# Estimates from a network trained on simulations for materials that may not exist

With ML-HSE06 with spin-orbit coupling where it matters, over all directions, we obtain for SrMn2P2 (Pnma) an effective mass of electrons of 0.99 mₑ.
Calculations on K2LiYAs2 (Cmce) (at 300 K) with ML-r2SCAN+rVV10 yield a lattice thermal conductivity κl in the absence of isotopic disorder of 1.90 W/m·K.
With ML-r²SCAN, we obtain for TiNiBaCu (Pmmm) a shear modulus of 19.5 GPa.
Calculations on the (100) face of NbZrO4 (I4_1md) with ML-r²SCAN yield an ionization potential of 4.04 eV.